At the ML-r²SCAN+U level, Mn4O3Cl9 (P1) shows a hole mass of 9.1 m_e.

At the ML-r²SCAN+rVV10 level, Si₂TeS₆ (C2/m) shows a hole mass of 0.97 m_e.

According to ML-r2SCAN meta-GGA, PuSr₇N₆ (Pbcn) has a hole mass of 6.9 m_e.

At the ML-r²SCAN+rVV10 level, Ba₅As₂OTe (Cmc2₁) shows a hole mass of 0.61 m_e.